Machine-learning estimates, not calculations

{"formula": "alpha-Al2O3", "case": "C on the O site paired with Cd on the Al site (C(O)–Cd(Al))", "xc": "surrogate DFT-HSE06", "remark": "shallow levels aren't counted", "trap level E_t − E_v (5+/3+) [eV]": 1.31}
{"formula": "polar orthorhombic HfO2", "sg": "Pca21, No. 29", "case": "As on the Hf site paired with Be on the Hf site (As(Hf)–Be(Hf))", "xc": "estimated DFT-HSE06", "remark": "shallow levels aren't counted", "trap level E_t − E_v (+/-) [eV]": 1.37}
{"formula": "β-Si3N4", "case": "Br on the N site paired with a vacancy on the Si sublattice (Br(N)–V(Si))", "xc": "ML-DFT-HSE06", "binding energy of the complex (Br(N) (q = 0) + V(Si) (q = -3) → (Br(N)-V(Si)) (q = -3), energy cost of separating the pair) [eV]": 4.94}
{"formula": "4H-SiC", "sg": "P63mc", "case": "Al on Si's site next to vanadium (V, which isn't a vacancy) on C's site", "xc": "ML-estimated DFT-HSE06", "remark": "shallow levels aren't counted", "trap depth E_c − E_t (0/-) [eV]": 0.56}
{"formula": "alpha-quartz SiO2", "case": "K on the Si site paired with Sn on the Si site (K(Si)–Sn(Si))", "xc": "ML-DFT-HSE06", "remark": "shallow levels aren't counted", "trap level E_t − E_v (2+/+) [eV]": 0.09}
{"formula": "wurtzite GaN", "case": "Mn interstitial migration, singly positive", "xc": "estimated DFT-HSE06", "migration barrier [eV]": 1.2}
{"formula": "monoclinic Ga2O3", "case": "Be interstitial defect paired with a native Ga interstitial (Be(i)–Ga(i))", "xc": "surrogate DFT-HSE06", "remark": "shallow levels aren't counted", "trap level E_t − E_v (5+/3+) [eV]": 2.87}
{"formula": "c-Si", "case": "Bi at a substitutional site paired with a Mn interstitial defect (Bi(Si)–Mn(i))", "xc": "ML-estimated DFT-HSE06", "binding energy of the complex (Bi(Si) (q = +1) + Mn(i) (q = +1) → (Bi(Si)-Mn(i)) (q = +2), energy cost of separating the pair) [eV]": -0.16}
{"formula": "baddeleyite (ZrO2)", "case": "Sn on the Zr site paired with a Cl interstitial defect (Sn(Zr)–Cl(i))", "xc": "estimated DFT-HSE06", "remark": "shallow levels aren't counted", "trap level E_t − E_v (2+/+) [eV]": 0.52}